C10H6Cl6HgN2 (space group #117) by ML-r²SCAN+rVV10 -> hole mass (in the ab plane) 6.1 m_e
FrTl2In3F12 (space group #166) by ML-r2SCAN -> hole mass (in the ab plane) 11.4 m_e
KAg2SbO4 (space group #154) by ML-r²SCAN+rVV10 -> hole mass (in the ab plane) 3.12 m_e
Cs3La3ZrS8 (space group #166) by ML-r²SCAN+rVV10 -> hole mass (in the ab plane) 1.05 m_e
RaVF6 (space group #166) by ML-r2SCAN -> hole mass (in the ab plane) 21.6 m_e
TlAgWO4 (space group #173) by ML-r2SCAN -> hole mass (in the ab plane) 5.4 m_e
K2PaBr5 (space group R-3c) by ML-r²SCAN+rVV10 -> hole mass (in the ab plane) 31.2 m_e
Na2GaF5 (space group #123) by ML-r2SCAN -> hole mass (in the ab plane) 4.1 m_e